Estimated by a model fitted to DFT

alpha-quartz GeO2 (P3121), Mg on Ge's site next to Ti on Ge's site | surrogate HSE06 (remark: shallow levels aren't counted) | transition level ε(2+/+) measured from the VBM 0.36 eV
beta-Ga2O3, pair made of an In-on-Ga substitution and Li at an interstitial site | ML-estimated HSE06 | binding energy Eb for In_Ga^{0} + Li_i^{+} → (In_Ga-Li_i)^{+} (positive if bound) 0.03 eV
θ-Al2O3, pair made of a Ni-on-Al substitution and Cu at an interstitial site | ML-predicted HSE06 | binding energy Eb for Ni_Al^{-} + Cu_i^{2+} → (Ni_Al-Cu_i)^{+} (positive if bound) 1.73 eV
diamond cubic Si, pair made of a substitutional Mg dopant and Fe at an interstitial site | surrogate HSE06 (remark: shallow levels aren't counted) | transition level ε(0/-) measured from the VBM 0.69 eV
monoclinic HfO2 (P21/c), Nb on Hf's site next to Nb on Hf's site | surrogate HSE06 (remark: shallow levels aren't counted) | transition level ε(+/0) measured from the VBM 3.73 eV
wurtzite GaN (P63mc), Re on Ga's site next to Sc on Ga's site | ML-HSE06 (remark: shallow levels aren't counted) | transition level ε(0/-) measured down from the CBM 0.17 eV
monoclinic ordered Hf0.5Zr0.5O2 (No. 7), pair made of a N-on-O substitution and a missing Hf atom, compositionally ordered alloy | ML-predicted HSE06 | binding energy Eb for N_O^{-} + V_Hf^{2-} → (N_O-V_Hf)^{3-} (positive if bound) 1.56 eV
2H-WSe2, pair made of a Re-on-W substitution and a Ta-on-W substitution | surrogate HSE06 | binding energy Eb for neutral pair from neutral constituents (positive if bound) 1.46 eV
TiO2 (I41/amd), Bi migration by the interstitial mechanism, anatase, charge +5 | ML-estimated HSE06 | migration barrier 2.05 eV
4H-SiC (P63mc), Ta on Si's site next to interstitial C | ML-predicted HSE06 (remark: shallow levels aren't counted) | transition level ε(3+/2+) measured from the VBM 0.23 eV
monoclinic ZrO2 (No. 14), pair made of a Cl-on-O substitution and a P-on-O substitution | estimated HSE06 (remark: shallow levels aren't counted) | transition level ε(6+/4+) measured from the VBM 2.06 eV